Estimates for ideal, clean interfaces

- osmium(0001) coating on niobium monoboride (010) (CrB structure): ML-estimated r2SCAN+rVV10 (remark: this method has passed no lab check, and failed one on pairs that react) reversible work per unit area to separate the interface into two free surfaces 5.34 J m⁻²
- niobium-germanium(111)/potassium(110): ML-estimated r2SCAN+rVV10 work per unit area to separate the interface into two free surfaces 0.86 J m⁻²
- P-6m2 ZrTe(11-20) on I4/mmm Gd2BiO2(001): ML-estimated r2SCAN+rVV10 work per unit area to separate the interface into two free surfaces 1.79 J m⁻²
- nickel(111)/copper aluminum diselenide (101): ML-estimated r2SCAN+rVV10 (remark: this method failed a lab check: work of separation) work per unit area to separate the interface into two free surfaces 1.73 J m⁻²